ML estimates for possibly hypothetical materials (not simulated directly):

With ML-r²SCAN, we obtain for Al3Pd7 in R-3m, #166 a compression modulus of 171 GPa.
With ML-r²SCAN+U, we obtain for BaTi2O5 in I41/a, #88 a compression modulus of 110 GPa.
With ML-r²SCAN, we obtain for Sr2PdAs2 in Pccm a compression modulus of 54 GPa.
With ML-r²SCAN+rVV10, we obtain for PdMg14S16 in Imm2, #44 a compression modulus of 68 GPa.